Estimates for ideal, clean interfaces

{"formula": "film of Zr2Ni(101) [I4/mcm] on RbO(011) [Immm]", "xc": "ML-estimated r²SCAN+rVV10", "remark": "this method failed a lab check: work of separation", "ideal work of separation [J/m²]": 0.9}
{"formula": "film of TbMg(110) [Pm-3m] on Fe(110) [Im-3m]", "xc": "ML-estimated r²SCAN+rVV10", "ideal work of separation [J/m²]": 3}
{"formula": "film of Bi(01-12) [R-3m] on BeO2H2(001) [P2_12_12_1]", "xc": "ML-estimated r²SCAN+rVV10", "remark": "this method failed a lab check: work of separation", "ideal work of separation [J/m²]": 0.3}
{"formula": "film of PtSb(10-11) [P6_3/mmc] on Pt2Ge(10-10) [P-62m]", "xc": "ML-estimated r²SCAN+rVV10", "ideal work of separation [J/m²]": 2.5}
{"formula": "film of YbPd(111) [Pm-3m] on Ti3Al(0001) [P6_3/mmc]", "xc": "ML-estimated r²SCAN+rVV10", "ideal work of separation [J/m²]": 3.2}
{"formula": "Al(111) deposited on LaAlO3(11−20)", "xc": "ML-estimated r²SCAN+rVV10", "remark": "this method failed a lab check: a work of adhesion's change between two substrates", "ideal work of separation [J/m²]": 1.2}
{"formula": "film of PdTe2(0001) [P-3m1] on CaSnO3(0001) [R-3]", "xc": "ML-estimated r²SCAN+rVV10", "remark": "this method failed a lab check: work of separation", "ideal work of separation [J/m²]": 0.4}